Estimated by a model fitted to DFT

Within ML-predicted r2SCAN, migration of interstitial Bi in ZnO (P63mc) (wurtzite, charge +1) is found to have an activation energy for migration of 0.89 eV.
Within ML-HSE06, N(Si) diffusing via V(Si) in charge state -1 in 4H-SiC is found to have an activation energy for migration of 6.64 eV.
Within ML-predicted r2SCAN, P atom at an interstitial site carrying total charge -1 in germanium is found to have a long-range migration barrier of 0.66 eV.
Within ML-HSE06, the -2 state of the Ca_Cd–V_Cd complex in zinc-blende CdTe is found to have an activation energy for migration of 1.33 eV.
Within ML-estimated r2SCAN, N on O moving with a neighbouring V_O carrying total charge +3 in β-Ga2O3 is found to have a rate-limiting migration barrier of 1.93 eV.
Within ML-r2SCAN, interstitially diffusing Au carrying total charge -1 in BN (zinc-blende) is found to have a migration enthalpy of 3.02 eV.
Within ML-predicted r2SCAN, Mo in interstitial configuration carrying total charge +2 in AlAs (zinc-blende) is found to have a migration barrier of 1.43 eV.
Vacancy-assisted Au on Ir sites (with V_Ir) in fcc Ir was studied in ML-predicted r2SCAN, where its hopping barrier for long-range diffusion equals 2.47 eV.
Within surrogate r2SCAN, Sr substituting Al and migrating via a Al vacancy [-4] in α-Al2O3 is found to have a diffusion barrier of 2.68 eV.
Within surrogate r2SCAN, rhenium migration by the interstitial mechanism in BAs (F-43m) (zinc-blende, charge +1) is found to have a kinetic barrier to long-range diffusion of 2.25 eV.
Within ML-predicted HSE06, B_int in the +1 charge state in wurtzite BeO is found to have a migration enthalpy of 1.26 eV.
Within ML-r2SCAN, the interstitial Cr atom in the +3 charge state in CaF2 (Fm-3m) (fluorite-type) is found to have an activation energy for migration of 2.4 eV.
Within ML-estimated HSE06, the Mn interstitial with charge +1 in GeO2 (P3121) (α-quartz) is found to have a diffusion barrier of 0.25 eV.
Hf_i with charge +2 in TiO2 (P42/mnm) (rutile) was studied in ML-r2SCAN, where its migration enthalpy equals 1.82 eV.
Within surrogate r2SCAN, interstitially diffusing Al carrying total charge 0 in ZnSe (zinc-blende) is found to have a rate-limiting migration barrier of 1.01 eV.
The +1 state of the interstitial Fe atom in rock-salt MgO was studied in ML-predicted HSE06, where its migration barrier equals 0.41 eV.
P in interstitial configuration with charge +3 in HfZrO4 (Pc) (ordered ferroelectric) was studied in ML-estimated r2SCAN, where its migration enthalpy equals 1.41 eV.
The interstitial Ge atom in charge state +2 in Y3Al5O12 (Ia-3d) (garnet) was studied in ML-r2SCAN, where its long-range migration barrier equals 0.88 eV.
Cd_i [0] in SiGe, ordered as zinc blende (the real alloy is random) was studied in ML-predicted r2SCAN, where its kinetic barrier to long-range diffusion equals 1.04 eV.
Pd_i [+3] in GaN (wurtzite) was studied in ML-estimated HSE06, where its energy barrier for diffusion (excluding formation) equals 1.31 eV.
Within ML-predicted r2SCAN, diffusing Ga interstitials in the -1 charge state in Si3N4 (β-phase) is found to have a kinetic barrier to long-range diffusion of 0.19 eV.
The +1 state of mobile interstitial Mn in monoclinic HfO2 was studied in ML-predicted HSE06, where its activation energy for migration equals 3.09 eV.
B_i in rock-salt ZrN was studied in surrogate r2SCAN, where its migration barrier equals 1.97 eV.
Within ML-predicted r2SCAN, the Ru_Si-V_Si pair in CoSi2 (Fm-3m) (fluorite-type) is found to have a migration barrier of 1.99 eV.